Machine-learning estimates, not calculations

Formula & Theory & Remark & Result \\
\hline
C2/m Ga2O3(100) on I4/mmm Tb2O2Te(103) & surrogate r2SCAN+rVV10 & - & separation work 1 J m-2 \\
Nb₃Ge(111) grown on Pt(111) & surrogate r2SCAN+rVV10 & - & separation work 4.9 J m-2 \\
VTc(111) grown on hexagonal MoTe₂(0001) & surrogate r2SCAN+rVV10 & this method failed a lab check: work of separation & separation work 1.6 J m-2 \\
LuRh₂(100) grown on LiGa(111) & surrogate r2SCAN+rVV10 & - & separation work 2.7 J m-2 \\
YPt₂(111) grown on Ti₂AlN(0001) & surrogate r2SCAN+rVV10 & - & separation work 4.8 J m-2 \\
B(101̄1) grown on BaAgSb(0001) & surrogate r2SCAN+rVV10 & - & separation work 0.9 J m-2 \\
ZrH₂(101) grown on CaTiO₃(010) & surrogate r2SCAN+rVV10 & this method failed a lab check: work of separation & separation work 1.5 J m-2 \\
Fd-3m YIr2(100) on Pnma MoO3(100) & surrogate r2SCAN+rVV10 & this method failed a lab check: work of separation & separation work 2.9 J m-2 \\
Pb(111) on ThO₂(111) (fluorite structure) & surrogate r2SCAN+rVV10 & this method failed a lab check: a work of adhesion's change between two substrates & ideal work of separation (W_sep) 0.4 J m-2 \\
Cu(001) on NaCl(110) (rock salt structure) & surrogate r2SCAN+rVV10 & this method failed a lab check: a work of adhesion's change between two substrates & ideal work of separation (W_sep) 0.6 J m-2 \\
CoPt(001) grown on Ba₃SnO(110) & surrogate r2SCAN+rVV10 & - & separation work 1.3 J m-2 \\
SrMg(111) grown on Nb₃Pt(110) & surrogate r2SCAN+rVV10 & - & separation work 2.9 J m-2 \\
F-43m AgI(110) on Immm LiC(101) & surrogate r2SCAN+rVV10 & - & separation work 0.3 J m-2 \\
BaCO₃(100) grown on MgB₄(001) & surrogate r2SCAN+rVV10 & - & separation work 1 J m-2 \\
Ni(001) on BaWO₄(101) (scheelite structure) & surrogate r2SCAN+rVV10 & this method failed a lab check: a work of adhesion's change between two substrates & ideal work of separation (W_sep) 0.9 J m-2 \\
ScRh₃(100) grown on PbF₄(001) & surrogate r2SCAN+rVV10 & this method failed a lab check: work of separation & separation work 6.4 J m-2 \\
P-3m1 Ta2C(01-11) on Pnma TiSi(110) & surrogate r2SCAN+rVV10 & - & separation work 3.2 J m-2 \\
NiBr₂(0001) grown on AgGaTe₂(101) & surrogate r2SCAN+rVV10 & - & separation work 0.2 J m-2 \\
Cu(111) grown on Ba₂PbO₄(001) & surrogate r2SCAN+rVV10 & this method failed a lab check: work of separation & separation work 1.1 J m-2 \\
β-Co(100) grown on Sr₂Ge(010) & surrogate r2SCAN+rVV10 & this method failed a lab check: work of separation & separation work 2.2 J m-2 \\
VB(010) grown on VTc(111) & surrogate r2SCAN+rVV10 & - & separation work 5.1 J m-2 \\
Si₂N₂O(110) grown on rhombohedral LaAlO₃(101̄1) & surrogate r2SCAN+rVV10 & - & separation work 2.4 J m-2 \\
ThGe(100) grown on K(110) & surrogate r2SCAN+rVV10 & - & separation work 0.6 J m-2 \\
Ta₂AlC(0001) grown on LaRu₂(110) & surrogate r2SCAN+rVV10 & - & separation work 4.8 J m-2 \\